Estimated by a model fitted to DFT

Compound	Method	Remark	Result
P6222 TaGe2(10-11) on C2/m CoGe(110)	surrogate r2SCAN+rVV10	-	work of separation (WoS) 3.07 J m⁻²
I4/m Ti5Se4(110) on I-42d AgInS2(110)	surrogate r2SCAN+rVV10	this method failed a lab check: work of separation	work of separation (WoS) 0.98 J m⁻²
InNbO₄(010)/Ag₂BaSnS₄(001) interface	surrogate r2SCAN+rVV10	-	work of separation (WoS) 0.6 J m⁻²
Y(0001) coating on GeO₂(110) (rutile type)	surrogate r2SCAN+rVV10	this method failed a lab check: a work of adhesion's change between two substrates	interfacial cleavage energy 4.61 J m⁻²
LiCl(100)/Ge₄As₂Te₇(0001) interface	surrogate r2SCAN+rVV10	-	work of separation (WoS) 0.26 J m⁻²
P63/mmc Zr(10-11) on I4/m Ti4O5(101)	surrogate r2SCAN+rVV10	-	work of separation (WoS) 3.5 J m⁻²
Ir₂P(110)/MoO₃(100) interface	surrogate r2SCAN+rVV10	this method failed a lab check: work of separation	work of separation (WoS) 0.99 J m⁻²
Fd-3m ZnGa2O4(110) on Fd-3m ZnCr2O4(110)	surrogate r2SCAN+rVV10	-	work of separation (WoS) 4.4 J m⁻²
R-3c Ni3C(10-14) on P6/mmm TaB2(0001)	surrogate r2SCAN+rVV10	-	work of separation (WoS) 4.94 J m⁻²
Pm-3m ScAl3(110) on Immm CsS(011)	surrogate r2SCAN+rVV10	this method failed a lab check: work of separation	work of separation (WoS) 0.93 J m⁻²
TiB₂(10-11)/YGa₂(0001) interface	surrogate r2SCAN+rVV10	-	work of separation (WoS) 2.7 J m⁻²
P6/mmm TaB2(10-11) on P-4m2 InGaSb2(001) [zincblende (100)]	surrogate r2SCAN+rVV10	this method failed a lab check: work of separation	work of separation (WoS) 1.74 J m⁻²
IrO₂(101)/SrMg₂As₂(10-11) interface	surrogate r2SCAN+rVV10	this method failed a lab check: work of separation	work of separation (WoS) 1.71 J m⁻²
Mg₃NF₃(100)/CdSnAs₂(100) interface	surrogate r2SCAN+rVV10	-	work of separation (WoS) 0.47 J m⁻²
Sr₂NI(0001)/Ba₂ZnN₂(101) interface	surrogate r2SCAN+rVV10	-	work of separation (WoS) 0.3 J m⁻²
Zr(10-10)/MgWO₄(010) interface	surrogate r2SCAN+rVV10	this method failed a lab check: work of separation	work of separation (WoS) 2.1 J m⁻²